ML estimates for known or invented materials.

crystal, method, remark, hole Schottky barrier [eV]
"Cd2GeAs4(001) [Pnma] contacted by PtCoO2(01-12) [R-3m], lattice match 3", ML-r2SCAN+rVV10 with HSE06 band edges, this method failed a lab check, 0.28
SrAgP(10-10) [P63/mmc] contacted by zirconium nitride (100) [Fm-3m], ML-r2SCAN+rVV10 with HSE06 band edges, this method failed a lab check, 0.41
InGaN2(100) [Pmc21] [wurtzite (11-20)] contacted by tetrapalladium sulfide (001) [P-421c], ML-r2SCAN+rVV10 with HSE06 band edges, this method failed a lab check, 1.22
"dicalcium silicate (010) [Pnma] contacted by silver(111) [Fm-3m], lattice match 2", ML-r2SCAN+rVV10 with HSE06 band edges, this method failed a lab check, 3.27
Fm-3m VN(100) on P63/mmc SrAgP(10-10), ML-r2SCAN+rVV10 with HSE06 band edges, this method failed a lab check, 0.01
copper aluminum disulfide (110) [I-42d] contacted by titanium nitride (100) [Fm-3m], ML-r2SCAN+rVV10 with HSE06 band edges, this method failed a lab check, 1.68
Zr3GeO8(101) [I-42m] contacted by molybdenum diboride (10-14) [R-3m], ML-r2SCAN+rVV10 with HSE06 band edges, this method failed a lab check, 3.94
"silver gallium selenide (101) [I-42d] contacted by scandium monosilicide (001) [Cmcm], lattice match 3", ML-r2SCAN+rVV10 with HSE06 band edges, this method failed a lab check, 1.24
Cu2ZnSiTe4(001) [I-42m] contacted by VRh3(100) [Pm-3m], ML-r2SCAN+rVV10 with HSE06 band edges, this method failed a lab check, 0.30
hafnium disulfide (0001) [P-3m1] contacted by nickel disilicide (111) [Fm-3m], ML-r2SCAN+rVV10 with HSE06 band edges, this method failed a lab check, 1.65
lithium iodide (100) [Fm-3m] contacted by copper dialuminide (110) [I4/mcm], ML-r2SCAN+rVV10 with HSE06 band edges, this method failed a lab check, 2.13
BST50(100) [I4mm] [perovskite (110)] contacted by triiron silicide (100) [Fm-3m], ML-r2SCAN+rVV10 with HSE06 band edges, this method failed a lab check, 3.04
hafnium oxide (210) [Pca21] contacted by niobium disilicide (0001) [P6222], ML-r2SCAN+rVV10 with HSE06 band edges, this method failed a lab check, 4.02
Im-3m Ra(110) on I4/mmm Ca4Sb2O(001), ML-r2SCAN+rVV10 with HSE06 band edges, this method failed a lab check, 1.35
calcium sulfide (100) [Fm-3m] contacted by TiGa3(112) [I4/mmm], ML-r2SCAN+rVV10 with HSE06 band edges, this method failed a lab check, 2.42
gallium arsenide (110) [F-43m] contacted by TiW(100) [Fd-3m] [bcc (100)], ML-r2SCAN+rVV10 with HSE06 band edges, this method failed a lab check, 0.58
CuPN2(110) [I-42d] contacted by rhodium(111) [Fm-3m], ML-r2SCAN+rVV10 with HSE06 band edges, this method failed a lab check, 1.32
R-3m PtCoO2(01-12) on Pa-3 ZnSe2(100), ML-r2SCAN+rVV10 with HSE06 band edges, this method failed a lab check, 0.40
germanium dioxide (10-11) [P3121] contacted by tantalum hemicarbide (0001) [P-3m1], ML-r2SCAN+rVV10 with HSE06 band edges, this method failed a lab check, 5.14
germanium dioxide (10-11) [P3121] contacted by dititanium nitride (110) [P42/mnm], ML-r2SCAN+rVV10 with HSE06 band edges, this method failed a lab check, 5.25
"Ca2PI(0001) [R-3m] contacted by LiPb(11-20) [R-3m], lattice match 2", ML-r2SCAN+rVV10 with HSE06 band edges, this method failed a lab check, 1.53
indium arsenide (111)A [F-43m] contacted by Pt2B(0001) [P63/mmc], ML-r2SCAN+rVV10 with HSE06 band edges, this method failed a lab check, 0.37
RbNdO2(0001) [R-3m] contacted by aluminum(111) [Fm-3m], ML-r2SCAN+rVV10 with HSE06 band edges, this method failed a lab check; 4f levels left out, 0.73
P63/mmc Co(0001) on P-3m1 SrMg2N2(0001), ML-r2SCAN+rVV10 with HSE06 band edges, this method failed a lab check, 1.13